Estimates from a network trained on simulations for known or invented materials:

Crystal & Space group & Case & Method & Result \\
\hline
Fe7Zn3 & C2/m & (510)-oriented surface & ML-r2SCAN & r²SCAN ΔE_ads(H) -0.86 eV \\
Ca2Cl7CsRb2 & I4/mmm & (112)-oriented surface & an ML model of the study of adsorption in HSE06 (starting from r2SCAN+rVV10's structures) & adsorption energy E_ads of CO calculated with the HSE06 hybrid functional -0.17 eV \\
Al2ReSi & P42nm & (110)-oriented surface & an ML model of the study of adsorption in HSE06 (starting from r2SCAN+rVV10's structures) & ΔE_H* (HSE06) -0.81 eV \\
Ru2ScY2 & Immm & (103)-oriented surface & ML-RPBE & ΔE_H (RPBE) -0.78 eV \\
NdPdP & P-6m2 & (11-21) surface & ML-r2SCAN & r²SCAN ΔE_ads(O) -1.65 eV \\
Pb2S3 & Pmmn & (021)-oriented surface & ML-RPBE & ΔE_H (RPBE) 0.10 eV \\
Ge3Rh & R-3 & (0001)-oriented surface & ML-RPBE & ΔE_N (RPBE) 0.94 eV \\
CaMg3Pt & I4mm & (114)-oriented surface & ML-RPBE & DFT-RPBE CO adsorption energy -0.74 eV \\
Hg3Na2S8Si2 & Aea2 & (210)-oriented surface & ML-r2SCAN & r2SCAN-calculated adsorption energy E_ads for NH3 -1.13 eV \\
ZrCrGe2 & Pbam & (041) surface & an ML model of the study of adsorption in HSE06 (starting from r2SCAN's structures) & ΔE_S* (HSE06) -2.29 eV \\
Ti2SiC & P63/mmc & (0001) surface & ML-RPBE & DFT-RPBE CO adsorption energy -2.75 eV \\
Ni6RuPt5 & Immm & (105) surface & an ML model of the study of adsorption in HSE06 (starting from r2SCAN+rVV10's structures) & adsorption energy E_ads of CO calculated with the HSE06 hybrid functional -2.00 eV \\